compound & symmetry & case & method & remark & result \\
\hline
Na1 Nd1 O8 W2 & P$\bar{1}$ & (010) surface plane & an ML model of the study of adsorption in HSE06 (starting from r2SCAN's structures) & - & ΔE$_{ads}$(NH$_{3}$) at the HSE06 level -0.88 eV \\
Na1 O6 Sm1 Sn2 & C2/c & - & ML-r²SCAN & - & high-frequency dielectric constant 3.37 \\
NiB on Si(111) & - & - & ML-r2SCAN with HSE06 band edges & this method failed a lab check & n-SBH 0.59 eV \\
W$_{5}$Si$_{3}$(101) on top of B$_{6}$O(0001) & - & - & ML-r2SCAN+rVV10 with HSE06 band edges & this method failed a lab check & n-SBH 0.25 eV \\
amorphous Zr-Ti-Ta-O (cation ratio Zr:Ti:Ta = 68:17:15) & - & - & ML-r²SCAN & a learned potential made the glass & static relative permittivity ε$_{r}$ 23.9 \\
Mg1 N2 & P6/mmm & V$_{N}$ (q = 0), at the N-rich extreme & ML-r²SCAN & - & formation enthalpy 0.87 eV \\
As1 Ca1 N1 Sr2 & R3m & one nitrogen and one arsenic atom with their lattice sites swapped, charge: 0 & ML-r²SCAN & - & site-exchange energy for two neighboring atoms 2.73 eV \\
amorphous Si$_{26.1}$B$_{5.5}$Ba$_{5.2}$O$_{58.1}$N$_{5.1}$ & - & - & ML-r2SCAN+rVV10 & a learned potential made the glass & energy of formation ΔE$_{f}$ -2.80 eV/atom \\
CrB-structured VB(101)/CuAu(101) interface & - & - & ML-r2SCAN+rVV10 & this method failed a lab check & W$_{sep}$ 3.10 J m-2 \\
La2 O7 Si2 & C2/m & H$_{i}$, under the most favorable growth conditions for the defect & ML-r2SCAN with HSE06 band edges & further charges may be stable & E$_{form}$ (E$_{F}$ at midgap) 1.01 eV \\
amorphous Hf-La-Zr-Al-O (cation ratio Hf:La:Zr:Al = 49:31:11:9) & - & - & ML-r2SCAN+rVV10 & a learned potential made the glass & mass per unit volume 7.47 g/cm3 \\
C$_{26}$H$_{30}$N$_{4}$O$_{9}$ & C2 & (101) surface plane & ML-r²SCAN & - & surface energy 0.09 J m-2 \\
S11 Se11 Te2 W12 & P31m & - & ML-r2SCAN+rVV10 & - & valence-band hole effective mass 0.92 m_0 \\
Al1 Mo1 Si1 & P3$_{2}$12 & (2$\bar{1}$$\bar{1}$1) surface plane & ML-r²SCAN & - & surface energy 2.18 J m-2 \\
Ag2 Al2 S1 Se3 & C2 & - & ML-HSE06 & - & high-frequency dielectric constant 5.60 \\
In$_{0.4375}$Ga$_{0.5625}$As$_{0.4375}$Sb$_{0.5625}$/In$_{0.375}$Al$_{0.625}$As$_{0.8125}$Sb$_{0.1875}$ heterojunction on a (001) AlAs$_{0.5}$Sb$_{0.5}$ substrate & - & - & ML-HSE06 with spin–orbit coupling & this method failed a lab check & valence-band edge of In$_{0.4375}$Ga$_{0.5625}$As$_{0.4375}$Sb$_{0.5625}$ above that of In$_{0.375}$Al$_{0.625}$As$_{0.8125}$Sb$_{0.1875}$ 0.68 eV \\